Surrogate-model predictions

According to ML-estimated r²SCAN+rVV10, Pm-3m ScPd3(100) on R-3m Ca2AsI(10-14) (remark: this method failed a lab check: work of separation) has an ideal work of separation of 1.52 J/m².
According to ML-estimated r²SCAN+rVV10, GaSb (110) covered by cubic PbTiO3 (110) has an ideal work of separation of 0.54 J/m².
At the ML-estimated r²SCAN+rVV10 level, R-3m PtCoO2(0001) on Pnna BiTaO4(010) (remark: this method failed a lab check: work of separation) shows an ideal work of separation of 1.7 J/m².
At the ML-estimated r²SCAN+rVV10 level, KNO3 (11-20) covered by RuAl (110) (remark: this method failed a lab check: work of separation) shows an ideal work of separation of 0.89 J/m².
At the ML-estimated r²SCAN+rVV10 level, V2AlC (0001) covered by TiRe (111) shows an ideal work of separation of 5.26 J/m².
At the ML-estimated r²SCAN+rVV10 level, Zr3Te (110) covered by Ir (100) shows an ideal work of separation of 6.35 J/m².
At the ML-estimated r²SCAN+rVV10 level, Ag3PS4 (010) covered by hexagonal Co (0001) (remark: this method failed a lab check: work of separation) shows an ideal work of separation of 1.68 J/m².
At the ML-estimated r²SCAN+rVV10 level, cubic La (100) covered by IrSi (011) shows an ideal work of separation of 3.32 J/m².
At the ML-estimated r²SCAN+rVV10 level, ZrMo2O8 (001) covered by Nb4O5 (100) (remark: this method failed a lab check: work of separation) shows an ideal work of separation of 2.89 J/m².
According to ML-estimated r²SCAN+rVV10, KLuS2 (10-11) covered by CoF2 (100) has an ideal work of separation of 0.9 J/m².
According to ML-estimated r²SCAN+rVV10, Fm-3m NdS(100) on P4/mbm Hf3Ge2(110) has an ideal work of separation of 1.79 J/m².
At the ML-estimated r²SCAN+rVV10 level, Sb (01-15) covered by Ga (001) shows an ideal work of separation of 0.78 J/m².
According to ML-estimated r²SCAN+rVV10, hexagonal La (0001) covered by PtSe2 (0001) has an ideal work of separation of 2.18 J/m².
At the ML-estimated r²SCAN+rVV10 level, Ti3O (0001) covered by LuS (100) shows an ideal work of separation of 2.33 J/m².
At the ML-estimated r²SCAN+rVV10 level, Ti3Se4 (10-10) covered by MoSi2 (001) shows an ideal work of separation of 1.72 J/m².
At the ML-estimated r²SCAN+rVV10 level, P63/mmc Ti2AlC(0001) on P6/mmm TaB2(10-12) shows an ideal work of separation of 4.28 J/m².
According to ML-estimated r²SCAN+rVV10, P63/mcm Hf5Al3N(10-10) on Pnma SrGd2O4(001) (remark: this method failed a lab check: work of separation) has an ideal work of separation of 1.75 J/m².
According to ML-estimated r²SCAN+rVV10, OsSi (100) covered by tetragonal MoO2 (001) (remark: this method failed a lab check: work of separation) has an ideal work of separation of 3.06 J/m².
At the ML-estimated r²SCAN+rVV10 level, Ba2OTe (001) covered by tetragonal ZrO2 (100) shows an ideal work of separation of 0.49 J/m².
At the ML-estimated r²SCAN+rVV10 level, K2MgH4 (001) covered by LuPO4 (110) shows an ideal work of separation of 0.35 J/m².
At the ML-estimated r²SCAN+rVV10 level, HfGeTe4 (010) covered by Ir2P (110) (remark: this method failed a lab check: work of separation) shows an ideal work of separation of 1.08 J/m².
According to ML-estimated r²SCAN+rVV10, Y2BiO2 (001) covered by VRh3 (110) has an ideal work of separation of 3.04 J/m².
According to ML-estimated r²SCAN+rVV10, Fm-3m ScSb(100) on Pm-3m NdB6(111) has an ideal work of separation of 1 J/m².
At the ML-estimated r²SCAN+rVV10 level, Si (111) covered by Ti (10-11) (remark: this method failed a lab check: work of separation) shows an ideal work of separation of 3.81 J/m².